* Y0.51Al0.29Hf0.2O1.6 glass: ML-r²SCAN (remark: a learned potential made the glass) static k value 16.2
* GaSbSe3 (Cmc2_1), Ga-site Ir, in the growth that favours it most: ML-r²SCAN+rVV10 with HSE06 band edges (remark: further charges may be stable) formation energy ΔEf with the Fermi level at the center of the bandgap 1.32 eV
* As1S31Si19Sr49 glass: ML-r²SCAN (remark: a learned potential made the glass) static k value 14.1
* AgHf in contact with amorphous SiO2: ML-r²SCAN (remark: a learned potential made the glass; this method failed a lab check) effective workfunction Φ_eff 3.84 eV
* scandium tantalum sulfide (ScTa2S4) (P2_1/m), (101) surface: ML-PBEsol work function 4.33 eV
* Ni3Ti in contact with amorphous HfO2: ML-r²SCAN (remark: a learned potential made the glass) work of separation with slabs frozen at the interface geometry 2.74 J/m^2
* Ca-Ag compound CaAg (Cmcm): ML-r²SCAN, quasi-harmonic to first order direction-averaged linear expansion coefficient αL(300 K) computed with the r2SCAN functional 18.7 ppm/K
* ordered RbNa0.5Li0.5S (Ibam), (210) surface: ML-r²SCAN ΔE_S* (r2SCAN) -0.28 eV